Estimated by a model fitted to DFT

Q: What does ML-predicted r2SCAN+rVV10 give for the NbAs(001) [I4_1md]/Rh2P(111) [Fm-3m] interface?
A: The interfacial work of separation is 4.2 J/m².

Q: What does ML-predicted r2SCAN+rVV10 give for the LaYO3(001) [Pnma]/MgSiAs2(001) [I-42d] interface?
A: The interfacial work of separation is 1.4 J/m².

Q: What does ML-predicted r2SCAN+rVV10 give for Pm-3n Mo3Si(111) on P-3m1 MgI2(0001) (remark: this method failed a lab check: work of separation)?
A: The interfacial work of separation is 0.8 J/m².

Task: estimate the ML-predicted r2SCAN+rVV10 result for the Ir3Si(001) [I4/mcm]/BaO2(110) [I4/mmm] interface (remark: this method failed a lab check: work of separation).
Answer: interfacial work of separation 1.1 J/m²

Q: What does ML-predicted r2SCAN+rVV10 give for the W(110) [Im-3m]/KBr(100) [Fm-3m] interface (remark: this method failed a lab check: work of separation)?
A: The interfacial work of separation is 0.4 J/m².

Q: What does ML-predicted r2SCAN+rVV10 give for the La2BiO2(101) [I4/mmm]/LaSb5O12(10-14) [R-3m] interface (remark: this method failed a lab check: work of separation)?
A: The interfacial work of separation is 2 J/m².

Task: estimate the ML-predicted r2SCAN+rVV10 result for the Ti2C(100) [Fd-3m]/NbAu2(11-20) [P6/mmm] interface.
Answer: interfacial work of separation 3.4 J/m²

Q: What does ML-predicted r2SCAN+rVV10 give for the KNO3(11-20) [R3m]/Cu2SiS3(010) [Cc] interface?
A: The interfacial work of separation is 0.5 J/m².

Task: estimate the ML-predicted r2SCAN+rVV10 result for the TaN(10-10) [P-62m]/SnSe2(0001) [P-3m1] interface (remark: this method failed a lab check: work of separation).
Answer: interfacial work of separation 2.2 J/m²

Q: What does ML-predicted r2SCAN+rVV10 give for Pb(001) on a rhombohedral MoB2-structured MoB2(10−14) substrate (remark: this method has passed no lab check, and failed one on pairs that react)?
A: The interfacial work of separation is 1.6 J/m².

Task: estimate the ML-predicted r2SCAN+rVV10 result for the CuInSe2(110) [I-42d]/LaSF(001) [P4/nmm] interface.
Answer: interfacial work of separation 0.7 J/m²

Q: What does ML-predicted r2SCAN+rVV10 give for the Nb6C5(11-1) [C2/m]/PdCoO2(0001) [R-3m] interface?
A: The interfacial work of separation is 4.5 J/m².